Output of a DFT surrogate for known or invented materials.

Formula, Space group, Case, Method, Result
Ag4O7P2, "P-1, #2", (010) slab, an ML model of the study of adsorption in HSE06+D4 (starting from r2SCAN's structures), adsorption energy E_ads of NH3 calculated using HSE06 with the D4 dispersion correction -1.05 eV
CaAu4Zn2, I4/mmm, (001) surface, an ML model of the study of adsorption in HSE06 (starting from r2SCAN's structures), hybrid-DFT (HSE06) adsorption energy for *N 1.78 eV
Co2SnY6, "Immm, #71", (123) slab, ML-RPBE, adsorption energy of atomic nitrogen at the GGA-RPBE level -2.09 eV
Ir5Sc, "Cmmm, #65", (131) slab, ML-RPBE, adsorption energy of atomic carbon at the GGA-RPBE level 1.10 eV
Fe12P7Sc2, "Pm, #6", (011) slab, ML-RPBE, adsorption energy of atomic hydrogen at the GGA-RPBE level -0.79 eV
FeZn2, "P4/mmm, #123", (001) slab, ML-r²SCAN, ΔE_H2O* (r2SCAN) -0.37 eV
CaO6V2, "P-1, #2", (101) slab, an ML model of the study of adsorption in HSE06 (starting from r2SCAN's structures), hybrid-DFT (HSE06) adsorption energy for *H -0.58 eV
AuCo, "Pm-3m, #221", (110) slab, ML-RPBE, adsorption energy of atomic carbon at the GGA-RPBE level 2.69 eV